Estimated by a model fitted to DFT

ML-DFT (r2SCAN) gives diffusion of the Nb_Zn-V_Zn complex in zinc-blende ZnTe (space group F-43m) (1+ charge state) a migration barrier of 1.59 eV.
ML-predicted DFT (r2SCAN) predicts that migration of the Mn interstitial in anatase TiO2 (space group I41/amd) (neutral charge state) has a migration barrier of 0.72 eV.
surrogate DFT (r2SCAN) predicts that migration of the Cl interstitial in garnet Y3Al5O12 (space group Ia-3d) (3+ charge state) has a migration barrier of 1.8 eV.
ML-predicted hybrid DFT (HSE06) predicts that diffusion of the Ca_Si-V_Si complex in diamond-cubic Si (space group Fd-3m) (2+ charge state) has a migration barrier of 2.14 eV.
ML-estimated DFT (r2SCAN) gives diffusion of the Si_Zn-V_Zn complex in zinc-blende ZnSe (space group F-43m) (2- charge state) a migration barrier of 1.62 eV.
ML-DFT (r2SCAN) predicts that N migration by the interstitial mechanism in LiTaO3 (space group R3c) (rhombohedral, charge -1) has a migration barrier of 0.92 eV.
surrogate DFT (r2SCAN) gives C migration by the interstitial mechanism in ZrSiO4 (space group I41/amd) (zircon-type, charge +4) a migration barrier of 1.16 eV.
surrogate DFT (r2SCAN) predicts that migration of the Nb interstitial in rutile SnO2 (space group P42/mnm) (4+ charge state) has a migration barrier of 1.17 eV.